Machine-learning estimates, not calculations

Q: What does ML-estimated r2SCAN+rVV10 give for tetragonal Hf3Ge2(111) deposited on tetragonal K2MgH4(001) (remark: this method failed a lab check: work of separation)?
A: The work of separation is 0.7 J/m².

Q: What does ML-estimated r2SCAN+rVV10 give for Cu(001) on PtSi(210) (remark: this method has passed no lab check, and failed one on pairs that react)?
A: The work of separation is 2.7 J/m².

Q: What does ML-estimated r2SCAN+rVV10 give for Fm-3m PbS(111) on Pmn21 Ag3PS4(010)?
A: The work of separation is 0.3 J/m².

Task: estimate the ML-estimated r2SCAN+rVV10 result for Im-3m Mo(110) on P-3m1 BaMg2As2(0001) (remark: this method failed a lab check: work of separation).
Answer: work of separation 1.7 J/m²